ML-DFT-r2SCAN gives orthorhombic Ca1 Mg2 N4 W1 (Pmn21) an optical dielectric constant of 4.68.

ML-DFT-r2SCAN predicts that melt-quenched amorphous Ca23Se64S13 (remark: a learned potential made the glass) has a static dielectric constant ε0 of 11.9.

ML-DFT-r2SCAN gives orthorhombic Ru1 Ta1 W1(311) (Pmma) a work function of 4.66 eV.

ML-DFT-r2SCAN gives rhombohedral Ag6 Ca1 La3 Sn4 (R-3m) a ħω_p of 2.55 eV.